1. Li₂CaHgCl₆ in R3̄: ML-r2SCAN+rVV10 shifted to the HSE06 gap efficiency of an ideal solar cell 0.5 μm thick by direct absorption 0.0 %
2. Ga₆GeSbAs₅Se₈ in I4̄2m: ML-r2SCAN+rVV10 shifted to the HSE06 gap efficiency of an ideal solar cell 0.5 μm thick by direct absorption 19.6 %
3. GaFCl in P1̄: ML-r2SCAN+rVV10 shifted to the HSE06 gap efficiency of an ideal solar cell 0.5 μm thick by direct absorption 0.0 %
4. (C₂H₆)(HPO₃Cl)₂ in C2/c: ML-r2SCAN+rVV10 shifted to the HSE06 gap efficiency of an ideal solar cell 0.5 μm thick by direct absorption 0.0 %
5. KNaCdS₂ in P2/c: ML-r2SCAN+rVV10 shifted to the HSE06 gap efficiency of an ideal solar cell 0.5 μm thick by direct absorption 5.7 %
6. CsK₂WCl₈ in P2/m: ML-r2SCAN+U+rVV10 shifted to the HSE06 gap efficiency of an ideal solar cell 0.5 μm thick by direct absorption 17.2 %
7. LaBiHf₂O₇ in P1̄: ML-r2SCAN shifted to the HSE06 gap efficiency of an ideal solar cell 0.5 μm thick by direct absorption 0.0 %
8. KBeGaH₄ in P2₁/m: ML-r2SCAN+rVV10 shifted to the HSE06 gap efficiency of an ideal solar cell 0.5 μm thick by direct absorption 0.0 %
9. TmCuSe₂ in P2₁2₁2₁: ML-r2SCAN shifted to the HSE06 gap efficiency of an ideal solar cell 0.5 μm thick by direct absorption 13.7 %
10. Cs₁₅La₆Ce₅Y₄O₃₀ in Imm2: ML-r2SCAN+U shifted to the HSE06 gap efficiency of an ideal solar cell 0.5 μm thick by direct absorption 10.0 %
11. Ir₂H₈AuClN₄S₂ in C2/c: ML-r2SCAN+rVV10 shifted to the HSE06 gap efficiency of an ideal solar cell 0.5 μm thick by direct absorption 6.7 %
12. C₁₃H₉Cu₂IAl₄ in P2₁/m: ML-r2SCAN+rVV10 shifted to the HSE06 gap efficiency of an ideal solar cell 0.5 μm thick by direct absorption 6.5 %
13. Ge₂CuZnFe₂F₁₄ in C2/c: ML-r2SCAN+U shifted to the HSE06 gap efficiency of an ideal solar cell 0.5 μm thick by direct absorption 4.0 %
14. CsAsTe₂ in P2₁/c: ML-r2SCAN+rVV10 shifted to the HSE06 gap efficiency of an ideal solar cell 0.5 μm thick by direct absorption 25.9 %
15. La₈H₈Se₃SO₄ in R3̄m: ML-r2SCAN shifted to the HSE06 gap efficiency of an ideal solar cell 0.5 μm thick by direct absorption 1.3 %
16. UAg₅TeO₄F₉ in Cm: ML-r2SCAN shifted to the HSE06 gap + SOC efficiency of an ideal solar cell 0.5 μm thick by direct absorption 14.1 %